Surrogate-model predictions

When hexagonal NbN(10-11) deposited on PbSe(111) is calculated with ML-predicted r²SCAN+rVV10 (remark: this method failed a lab check: work of separation), the work of separation is 2.04 J m-2. When Mo(111) deposited on Zr5Te4(100) is calculated with ML-predicted r²SCAN+rVV10, the work of separation is 2.42 J m-2. We ran ML-predicted r²SCAN+rVV10 on Ta2Ni(101) deposited on CaO(100) (remark: this method failed a lab check: work of separation) and found that its work of separation is 1.51 J m-2. When monoclinic MoO2(100) deposited on ErMg(110) is calculated with ML-predicted r²SCAN+rVV10, the work of separation is 3.41 J m-2. We ran ML-predicted r²SCAN+rVV10 on AlN(11-20) deposited on SnS(100) and found that its work of separation is 0.59 J m-2. When Ba2HfS4(001) deposited on Ar(100) is calculated with ML-predicted r²SCAN+rVV10, the work of separation is 0.09 J m-2. We ran ML-predicted r²SCAN+rVV10 on PtSe2(0001) deposited on Hf2Ge(101) and found that its work of separation is 1.54 J m-2. When P4/mbm Ta3B2(110) on Pm-3m Sc3InN(110) is calculated with ML-predicted r²SCAN+rVV10, the work of separation is 3.08 J m-2. We ran ML-predicted r²SCAN+rVV10 on LuIr2(100) deposited on Ru(0001) and found that its work of separation is 4.2 J m-2. We ran ML-predicted r²SCAN+rVV10 on Ir2P(110) deposited on PdGa(110) and found that its work of separation is 3.17 J m-2. When Pd3Te2(010) deposited on RbF(100) is calculated with ML-predicted r²SCAN+rVV10 (remark: this method failed a lab check: work of separation), the work of separation is 0.46 J m-2. We ran ML-predicted r²SCAN+rVV10 on ZrC(100) deposited on Nb3B4(101) and found that its work of separation is 3.03 J m-2. When Cu3Sn(001) deposited on TiSb2(101) is calculated with ML-predicted r²SCAN+rVV10, the work of separation is 1.41 J m-2. When a Zr(0001)/In2O3(11−20) (corundum structure) stack is calculated with ML-predicted r²SCAN+rVV10 (remark: this method failed a lab check: a work of adhesion's change between two substrates), the work of separation is 5.1 J m-2. When MgV2O6(001) deposited on HfS2(0001) is calculated with ML-predicted r²SCAN+rVV10, the work of separation is 0.26 J m-2. We ran ML-predicted r²SCAN+rVV10 on P21/m Pt6Si5(001) on Fm-3m BaF2(110) (remark: this method failed a lab check: work of separation) and found that its work of separation is 0.79 J m-2. We ran ML-predicted r²SCAN+rVV10 on Ni2Si(101) deposited on Bi2TeO6(110) (remark: this method failed a lab check: work of separation) and found that its work of separation is 2.21 J m-2. We ran ML-predicted r²SCAN+rVV10 on P4/mmm MnPt(001) on I4/mmm Pt2Si(101) and found that its work of separation is 3.4 J m-2. When TaB(010) deposited on TiSi2(001) [Cmcm] is calculated with ML-predicted r²SCAN+rVV10, the work of separation is 4.39 J m-2. When NbIr3(100) deposited on Sb(0001) is calculated with ML-predicted r²SCAN+rVV10, the work of separation is 2.85 J m-2. We ran ML-predicted r²SCAN+rVV10 on VB(111) deposited on ScGe(010) and found that its work of separation is 2.85 J m-2. We ran ML-predicted r²SCAN+rVV10 on P42/mnm IrO2(110) on Pbcn FeAl3Si2(100) and found that its work of separation is 3.31 J m-2. When Re(0001) deposited on CuAl(001) is calculated with ML-predicted r²SCAN+rVV10, the work of separation is 3.55 J m-2. When Hf2Si(001) deposited on TmIn3(110) is calculated with ML-predicted r²SCAN+rVV10, the work of separation is 2.88 J m-2. We ran ML-predicted r²SCAN+rVV10 on CoSi2(110) deposited on PtO2(010) (remark: this method failed a lab check: work of separation) and found that its work of separation is 4.24 J m-2. When ScAl3(111) deposited on NbGe2(0001) is calculated with ML-predicted r²SCAN+rVV10, the work of separation is 3.01 J m-2. When Ta(100) deposited on MgAu(111) is calculated with ML-predicted r²SCAN+rVV10, the work of separation is 3.19 J m-2. When Li(110) on N-ended MoN(11−20) (δ-MoN structure) is calculated with ML-predicted r²SCAN+rVV10 (remark: this method has passed no lab check, and failed one on pairs that react), the work of separation is 2.29 J m-2. We ran ML-predicted r²SCAN+rVV10 on V6Si5(010) deposited on NbIr(110) and found that its work of separation is 4.79 J m-2. When LaSeF(10-10) deposited on monoclinic HfO2(10-1) is calculated with ML-predicted r²SCAN+rVV10, the work of separation is 0.89 J m-2. When Pm-3m PrCd(100) on Im-3m Ir3Ge7(100) is calculated with ML-predicted r²SCAN+rVV10, the work of separation is 3.03 J m-2. We ran ML-predicted r²SCAN+rVV10 on LiBr(110) deposited on BaMg2P2(0001) and found that its work of separation is 0.45 J m-2.